ML-DFT-r2SCAN predicts that BeAs2 (space group C2/c) has a mean linear thermal expansion at 300 K of 6.4 ppm/K.

ML-r2SCAN, quasi-harmonic to first order predicts that Ga4Bi3As (space group P-43m) has a mean linear thermal expansion at 300 K by r2SCAN of 8.0 10⁻⁶/K.

ML-r2SCAN, quasi-harmonic to first order gives rhombohedral N4 Th3 (space group R3̄m) a mean linear thermal expansion at 300 K by r2SCAN of 8.4 10⁻⁶/K.

ML-DFT-r2SCAN predicts that hexagonal Ge2 O9 Pt1 Y2 (space group P6₃) has a mean linear thermal expansion at 300 K of 4.8 ppm/K.